compound & method & remark & static relative permittivity \\
\hline
amorphous 30.7In2O3–39.2TiO2–30.1HfO2 (mol%) & ML-r²SCAN & a learned potential made the glass & 20.1 \\
amorphous Si39N47Co14 at 2.474 g/cm³ & ML-r²SCAN & a learned potential made the glass & 8.8 \\
amorphous Ge22S59Te19 & ML-r²SCAN & a learned potential made the glass & 8.6 \\
amorphous Ni84In16 oxide & ML-r²SCAN & a learned potential made the glass & 13.4 \\
amorphous Ge26Sb24Se47S3 & ML-r²SCAN & a learned potential made the glass & 21.8 \\
amorphous 70.3TiO2–9.9Nb2O5–14.3SiO2–5.5WO3 (mol%) & ML-r²SCAN & a learned potential made the glass & 21.6 \\
amorphous Si71B19Ti10 oxide & ML-r²SCAN & a learned potential made the glass & 4.19 \\
amorphous Nb0.87Lu0.13O0.948N0.948 & ML-r²SCAN & a learned potential made the glass & 30.0 \\